Neural-network predictions (not calculations):

Calculations on Cs₂Ta₃In₃Cl₁₄ (P1̄, no. 2) with ML-r2SCAN+rVV10 yield a predicted band gap with spin-orbit coupling of 1.2 eV.